Predictions of a model fitted to DFT for materials that may not exist (not simulated directly):

BaSrS2 (Cmcm) was studied in ML-r²SCAN+rVV10, where its estimated volume deformation potential of the minimum direct band gap equals 2.02 eV. Sr3AsP (P21/c) was studied in ML-r²SCAN+rVV10, where its estimated volume deformation potential of the minimum direct band gap equals -1.81 eV. Ho3ScSe6 (R-3) was studied in ML-DFT (r2SCAN) (remark: 4f levels left out), where its estimated volume deformation potential of the minimum direct band gap equals 0.95 eV. Within ML-r²SCAN+rVV10, PbW2O5(SeO3)2 (P-1) is found to have an estimated volume deformation potential of the minimum direct band gap of 3.33 eV.